Note: every value here is a machine-learned estimate of the named method's result; none was calculated or measured. Some random noise has been added.

For a Na–Al defect pair (Na$_{\mathrm{Si}}$–Al$_{\mathrm{i}}$) in elemental silicon-I, surrogate hybrid DFT (HSE06) gives the E$_{b}$ (energy cost of separating the pair) for neutral defects as 4.5 eV.
Next is the complex formed by a substitutional Pd impurity and Zn in an interstitial position ($\mathrm{Pd_{Ge}}$–$\mathrm{Zn_{i}}$) in Ge (germanium), where surrogate hybrid DFT (HSE06) puts the binding energy of the complex (neutral defects, positive means attraction) at 2.54 eV.
[surrogate hybrid DFT (HSE06)] The binding energy of the complex (neutral pair from neutral constituents, > 0 is attractive) for a complex of a fluorine interstitial defect and a substitutional calcium impurity at the germanium site (F_{i}–Ca_{Ge}) in zinc-blende SiGe (ordered alloy) is 2.1 eV.
The short answer is that the surrogate DFT (r2SCAN) best-site segregation energy (interface minus semiconductor interior) for Te substituting for Si at the interface of Ga (α-gallium) on Si(001) (remark: an idealized interface) is -2.3 eV.
